Calculated results with some random noise added

{"compound": "monoclinic Ga2O3", "system": "Fe on Ga's site next to Ge on Ga's site", "method": "approximate HSE06", "binding energy with the Fermi level at the conduction band's bottom [eV]": 0.72}
{"compound": "silicon", "system": "phosphorus in place of one silicon atom next to an extra, interstitial hydrogen atom", "method": "approximate HSE06", "binding energy (positive if they attract) (P_Si(+1) + H_i(+1) → P_Si–H_i(+2)) [eV]": -0.45}
{"compound": "α-quartz SiO2", "system": "nearest-neighbor pair of Ga in place of one Si atom and B at a Si site", "method": "approximate HSE06", "association energy for B_Si(0) + Ga_Si(-1) → B_Si–Ga_Si(-1) [eV]": 0.81}
{"compound": "bixbyite In2O3", "system": "F_O-N_O complex", "method": "approximate HSE06", "fixed-charge binding energy (q = 0) [eV]": 0.34}